tetragonal SrLaOs2Ir2Si4(112) surface [P-4m2, no. 115]; ML-RPBE; RPBE adsorption energy of C: 1.88 eV
rhombohedral Rb4Ra3P4 [R-3, no. 148]; ML-r²SCAN+rVV10; conduction-band effective mass: 0.57 m0
tetragonal BaMgPF [P4/nmm, no. 129], P-on-F antisite defect, growth conditions most conducive to defect formation; ML-r²SCAN with HSE06 band edges (remark: further charges may be stable); formation energy with the Fermi level at midgap: 2.81 eV
monoclinic K2VO2(PO4) [P21/c, no. 14]; ML-DFT-r2SCAN; hole effective mass mh*: 29.9 m0
Cu2Sb/O-terminated diamond(100); ML-DFT-r2SCAN; interfacial energy σ: -1.20 J/m2
La5As4O [I4]; ML-r²SCAN+rVV10; E_f: -2.05 eV per atom
In(101)/corundum-type Al2O3(11−20); ML-r²SCAN+rVV10 (remark: this method failed a lab check); ideal work of separation (W_sep): 0.57 J/m2
tetragonal CrHfTaO6(110) surface [P42nm, no. 102]; ML-r²SCAN+U+rVV10; surface energy σ: 1.50 J/m2
In0.25Al0.5625Ga0.1875N/In0.375Al0.5625Ga0.0625N grown on ZnO(0001); ML-HSE06 + SOC (remark: this method failed a lab check); conduction band lineup (In0.375Al0.5625Ga0.0625N measured from In0.25Al0.5625Ga0.1875N): -0.35 eV
rhombohedral C [R-3m, no. 166], dilute Ge impurity; ML-r²SCAN+rVV10; impurity solution energy relative to its pure element: 5.68 eV
triclinic Li2CrMo4PbO12 [P-1, no. 2]; ML-r²SCAN+U; conduction-band effective mass: 6.6 m0
1L-MoS2 on a Cu3Au(111) electrode; ML-r²SCAN+rVV10 with HSE06 band edges (remark: this method failed a lab check); n-type SBH: 0.50 eV
tetragonal LuPtTe [P4/nmm, no. 129]; ML-r²SCAN+rVV10; E_f: -1.12 eV per atom
Hf–Nb–O glass (21.2 at.% Hf, 10.4 at.% Nb and 68.4 at.% O); ML-r²SCAN+rVV10 (remark: a learned potential made the glass); Young modulus: 123 GPa
rhombohedral Sc2Be4ZnCu6Te11 [R3m, no. 160]; ML-DFT-HSE06; electronic dielectric constant: 8.4
tetragonal La5GeTe4 [I4/m, no. 87]; ML-r²SCAN+rVV10; estimated band gap: 0.00 eV
Si–Al–Zr–O–N glass (26.1 at.% Si, 7.2 at.% Al, 2.9 at.% Zr, 53.6 at.% O and 10.2 at.% N); ML-DFT-r2SCAN (remark: a learned potential made the glass); static relative permittivity: 6.00
tetragonal CuAl2PS2 [I-4m2, no. 119]; ML-DFT-HSE06; E_f: -0.88 eV per atom
Sr2LaWO6 [P-1], (010) surface, from the bulk band edges; ML-DFT-HSE06; IP: 3.22 eV
monoclinic YSbO4 [P2/c, no. 13]; ML-r²SCAN, quasi-harmonic to first order; r2SCAN-calculated average linear thermal expansivity at T = 300 K: 6.2 ×10⁻⁶ K⁻¹
monoclinic ThCr2SiMo [Pm, no. 6]; ML-DFT-r2SCAN; estimated band gap: 0.00 eV
V3Ta/amorphous ZrO2 stack, with 2 O/nm² at the interface; ML-DFT-r2SCAN (remark: a learned potential made the glass); unrelaxed work of separation: 3.87 J/m2
CaAg2S2 [I41/amd], (321) surface; ML-DFT-r2SCAN; surface energy σ: 0.51 J/m2
amorphous Si0.7Er0.3O1.85 on GaN; ML-r²SCAN with hybrid band edges (remark: a learned potential made the glass; this method failed a lab check; 4f levels left out); conduction-band offset ΔEc (Si0.7Er0.3O1.85 minus GaN): 3.30 eV